Crystal, Theory, Remark, Conduction band lineup (second layer measured from the first layer) [eV]
β-AlxIn1−xGaO3 (x = 0.5)/β-Ga2O3 heterostructure on β-Ga2O3(−201), an ML model of a dielectric-dependent hybrid with spin–orbit coupling, this method failed a lab check, -0.10
Ba0.5Sr0.5Zr0.25Sn0.75O3/SrxPb1−xHfO3 (x = 0.5) heterostructure on LaScO3(001), an ML model of a dielectric-dependent hybrid with spin–orbit coupling, this method failed a lab check, 0.44
PbZr0.25Sn0.75O3/SrHfO3 on KTaO3(001), an ML model of a dielectric-dependent hybrid with spin–orbit coupling, this method failed a lab check, 2.15
Sr0.5Pb0.5Zr0.75Hf0.25O3/lead metastannate heterostructure on PrScO3(001), an ML model of a dielectric-dependent hybrid with spin–orbit coupling, this method failed a lab check, -1.41